Surrogate-model predictions

{"compound": "P63/m Nb3Se4(10-10) on F-43m TiPtGe(110)", "method": "ML-predicted r2SCAN+rVV10", "remark": "this method failed a lab check: work of separation", "work of separation [J/m²]": 1.73}
{"compound": "R-3m Sr3V2O8(0001) on P63/mmc GaSe(0001)", "method": "ML-predicted r2SCAN+rVV10", "work of separation [J/m²]": 0.29}
{"compound": "KI(100)/c-BN(100) junction", "method": "ML-predicted r2SCAN+rVV10", "work of separation [J/m²]": 0.32}
{"compound": "GeS(100)/LaSeF(10-12) junction", "method": "ML-predicted r2SCAN+rVV10", "work of separation [J/m²]": 0.74}
{"compound": "P4/mmm NbIr(110) on Fd-3m Ge(110)", "method": "ML-predicted r2SCAN+rVV10", "remark": "this method failed a lab check: work of separation", "work of separation [J/m²]": 3.29}
{"compound": "Bi2O2Se(103)/Dy2O2Te(103) junction", "method": "ML-predicted r2SCAN+rVV10", "work of separation [J/m²]": 1.32}
{"compound": "TiO(001)/TiAl(001) junction", "method": "ML-predicted r2SCAN+rVV10", "work of separation [J/m²]": 2.97}
{"compound": "P42/mnm TaO2(100) on P63/mmc Os(0001)", "method": "ML-predicted r2SCAN+rVV10", "work of separation [J/m²]": 2.25}
{"compound": "HfSiS(001)/triclinic HfZrO4(101) [baddeleyite (-101)] junction", "method": "ML-predicted r2SCAN+rVV10", "remark": "this method failed a lab check: work of separation", "work of separation [J/m²]": 0.97}
{"compound": "Sb2Te(0001)/BaCu2Se2(101) junction", "method": "ML-predicted r2SCAN+rVV10", "remark": "this method failed a lab check: work of separation", "work of separation [J/m²]": 0.45}
{"compound": "Fm-3m PbSe(110) on P63/m Ba4Ta2O9(0001)", "method": "ML-predicted r2SCAN+rVV10", "work of separation [J/m²]": 0.71}
{"compound": "Nb(110)/LaCuO3(11-20) junction", "method": "ML-predicted r2SCAN+rVV10", "work of separation [J/m²]": 5.77}
{"compound": "CaAg(001)/TaSb2(001) junction", "method": "ML-predicted r2SCAN+rVV10", "work of separation [J/m²]": 1.78}
{"compound": "Sm2O2Te(103)/InP(110) junction", "method": "ML-predicted r2SCAN+rVV10", "work of separation [J/m²]": 0.72}
{"compound": "Pm-3m BaNbO3(110) on R-3m Sr2NI(10-14)", "method": "ML-predicted r2SCAN+rVV10", "remark": "this method failed a lab check: work of separation", "work of separation [J/m²]": 0.68}
{"compound": "Ti2AlN(0001)/cubic ZrO2(111) junction", "method": "ML-predicted r2SCAN+rVV10", "remark": "this method failed a lab check: work of separation", "work of separation [J/m²]": 2.46}
{"compound": "R-3m PdCoO2(0001) on P-3m1 HfSe2(0001)", "method": "ML-predicted r2SCAN+rVV10", "remark": "this method failed a lab check: work of separation", "work of separation [J/m²]": 2.03}
{"compound": "Mo(110)/Sn(110) junction", "method": "ML-predicted r2SCAN+rVV10", "work of separation [J/m²]": 2.99}
{"compound": "P6/mmm YGa2(0001) on P6/mmm HfB2(11-20)", "method": "ML-predicted r2SCAN+rVV10", "work of separation [J/m²]": 3.04}
{"compound": "SrSn(111)/Nb(100) junction", "method": "ML-predicted r2SCAN+rVV10", "work of separation [J/m²]": 2.44}
{"compound": "Cmcm SrSn(111) on Pnma TcP3(100)", "method": "ML-predicted r2SCAN+rVV10", "remark": "this method failed a lab check: work of separation", "work of separation [J/m²]": 1.39}
{"compound": "Nb21S8(100)/Zr3Al3C5(0001) junction", "method": "ML-predicted r2SCAN+rVV10", "work of separation [J/m²]": 2.64}
{"compound": "ScRh3(111)/BiGaO3(010) junction", "method": "ML-predicted r2SCAN+rVV10", "remark": "this method failed a lab check: work of separation", "work of separation [J/m²]": 1.6}
{"compound": "RuAl(111)/RbLaS2(0001) junction", "method": "ML-predicted r2SCAN+rVV10", "remark": "this method failed a lab check: work of separation", "work of separation [J/m²]": 0.46}
{"compound": "CuPd(110) on BaF2(110) (fluorite structure)", "method": "ML-predicted r2SCAN+rVV10", "remark": "this method failed a lab check: a work of adhesion's change between two substrates", "work of separation [J/m²]": 0.49}
{"compound": "ThN(100)/AgTaF6(001) junction", "method": "ML-predicted r2SCAN+rVV10", "remark": "this method failed a lab check: work of separation", "work of separation [J/m²]": 1.81}
{"compound": "Ir2Si(010)/HoS(100) junction", "method": "ML-predicted r2SCAN+rVV10", "work of separation [J/m²]": 2.29}
{"compound": "Ga(010) on ZnO(10−10) (wurtzite structure)", "method": "ML-predicted r2SCAN+rVV10", "remark": "this method failed a lab check: a work of adhesion's change between two substrates", "work of separation [J/m²]": 1.52}
{"compound": "Fm-3m Pd(100) on P21/c MoO2(010)", "method": "ML-predicted r2SCAN+rVV10", "work of separation [J/m²]": 1.64}
{"compound": "Ta(110) on YB-ended YB2(11−21) (aluminium diboride structure)", "method": "ML-predicted r2SCAN+rVV10", "remark": "this method has passed no lab check, and failed one on pairs that react", "work of separation [J/m²]": 4.01}
{"compound": "PdAs2(111)/WN(0001) junction", "method": "ML-predicted r2SCAN+rVV10", "work of separation [J/m²]": 3.67}
{"compound": "CuAu(110)/PtSb(10-11) junction", "method": "ML-predicted r2SCAN+rVV10", "work of separation [J/m²]": 2.24}